At the ML-r2SCAN level, hexagonal LaBeMg(0001) (space group P-6m2, #187) shows a γ_surf of 0.85 J m-2.

At the ML-r²SCAN+rVV10 level, a film of cubic InP (100) on cubic Li2AgSb (110) (remark: this method failed a lab check) shows a work of interfacial separation of 1.17 J m-2.